Surrogate-model predictions

Formula; Theory; Remark; Result
CuPd(110)–Al2O3(11−20) (corundum structure) interface; ML-predicted r²SCAN+rVV10; this method failed a lab check: a work of adhesion's change between two substrates; work of interfacial separation per unit area 1.3 J m⁻²
Ga2Se3(010) [Cc] deposited on ZnSe(100) [F-43m]; ML-predicted r²SCAN+rVV10; -; interface separation energy 0.5 J m⁻²
Cu(111)–ZrSi2(001) (C49 type) interface; ML-predicted r²SCAN+rVV10; this method has passed no lab check, and failed one on pairs that react; work of interfacial separation per unit area 2.8 J m⁻²
YbHg(100) [Pm-3m] deposited on LaOS(110) [Cmce]; ML-predicted r²SCAN+rVV10; this method failed a lab check: work of separation; interface separation energy 2.7 J m⁻²
I4/mmm NbPd3(001) on I4/mcm Zr2Ni(110); ML-predicted r²SCAN+rVV10; -; interface separation energy 4.1 J m⁻²
InGaP2(100) [P-4m2] [zincblende (110)] deposited on CuI(100) [F-43m]; ML-predicted r²SCAN+rVV10; -; interface separation energy 0.5 J m⁻²
Ti6Ge5(011) [Ibam] deposited on BaCu2S2(001) [Pnma]; ML-predicted r²SCAN+rVV10; this method failed a lab check: work of separation; interface separation energy 2.7 J m⁻²
Pm-3m HfRu(100) on Pa-3 PdSb2(110); ML-predicted r²SCAN+rVV10; -; interface separation energy 3.4 J m⁻²
NbN(100) [Fm-3m] deposited on RbLaS2(10-14) [R-3m]; ML-predicted r²SCAN+rVV10; this method failed a lab check: work of separation; interface separation energy 0.8 J m⁻²
Cmcm Pd3Te2(010) on P4/mmm MnPd(101); ML-predicted r²SCAN+rVV10; -; interface separation energy 2.6 J m⁻²
Mo3B2(110) [P4/mbm] deposited on RuO2(100) [P42/mnm]; ML-predicted r²SCAN+rVV10; -; interface separation energy 4.4 J m⁻²
Ir(111) [Fm-3m] deposited on TaNi2(112) [I4/mmm]; ML-predicted r²SCAN+rVV10; -; interface separation energy 5.3 J m⁻²
Fm-3m RbCl(100) on P-3m1 HfS2(0001); ML-predicted r²SCAN+rVV10; -; interface separation energy 0.2 J m⁻²
Pnma Ru2Si(100) on Fm-3m Pb(100); ML-predicted r²SCAN+rVV10; -; interface separation energy 2.6 J m⁻²
Pnma Ni2Ge(101) on P6/mmm YGa2(10-11); ML-predicted r²SCAN+rVV10; -; interface separation energy 2.6 J m⁻²
Fe3Al2Si4(001) [Cmcm] deposited on WTe2(001) [Pmn21]; ML-predicted r²SCAN+rVV10; -; interface separation energy 1.4 J m⁻²